Machine-learning estimates, not calculations

[ML-r2SCAN+rVV10] Sc2C(01-11) (P-3m1) on NdSb(100) (Fm-3m): work of separation (WoS) = 1.36 J/m2
[ML-r2SCAN+rVV10] Mg2PN3(100) (Cmc2_1) on Mg3Sb2(10-11) (P-3m1): work of separation (WoS) = 0.98 J/m2
[ML-r2SCAN+rVV10] Rh(111) on WSi2(101) (molybdenum disilicide structure) (remark: this method has passed no lab check, and failed one on pairs that react): interfacial cleavage energy = 4.7 J/m2
[ML-r2SCAN+rVV10] In(001) (I4/mmm) on TaN(100) (Fm-3m): work of separation (WoS) = 1.14 J/m2
[ML-r2SCAN+rVV10] Ni(001) on Si2N2O(010) (sinoite structure) (remark: this method failed its lab check): interfacial cleavage energy = 2.63 J/m2
[ML-r2SCAN+rVV10] Nb3Si2(110) (P4/mbm) on Co2MnSi(110) (Fm-3m): work of separation (WoS) = 4.06 J/m2
[ML-r2SCAN+rVV10] LaCd(110) (Pm-3m) on MoN(10-10) (P6_3mc): work of separation (WoS) = 2.93 J/m2
[ML-r2SCAN+rVV10] Ir(110) (Fm-3m) on Ni3P(101) (I-4): work of separation (WoS) = 4.35 J/m2
[ML-r2SCAN+rVV10] PtF4(010) (Fdd2) on ZnO2H2(010) (P2_12_12_1): work of separation (WoS) = 1.29 J/m2
[ML-r2SCAN+rVV10] Ti2C(100) (Fd-3m) on Cu2ZnGeTe4(001) (I-4) (remark: this method failed a lab check: work of separation): work of separation (WoS) = 2.28 J/m2
[ML-r2SCAN+rVV10] Ti5Si4(001) (P4_12_12) on BeS(100) (F-43m) (remark: this method failed a lab check: work of separation): work of separation (WoS) = 2.23 J/m2
[ML-r2SCAN+rVV10] ScNi2(100) (Fd-3m) on KO(110) (Cmce) (remark: this method failed a lab check: work of separation): work of separation (WoS) = 1.53 J/m2
[ML-r2SCAN+rVV10] LuS(100) (Fm-3m) on TiAl3(101) (I4/mmm): work of separation (WoS) = 1.61 J/m2
[ML-r2SCAN+rVV10] P63/mmc NiSb(10-10) on Pnnm PtGe2(101): work of separation (WoS) = 1.34 J/m2
[ML-r2SCAN+rVV10] Zr3Si(110) (P4_2/n) on LaCuO3(10-14) (R-3c): work of separation (WoS) = 6.72 J/m2
[ML-r2SCAN+rVV10] Zr3Te(110) (I-4) on CdCN2(01-12) (R-3m) (remark: this method failed a lab check: work of separation): work of separation (WoS) = 2.7 J/m2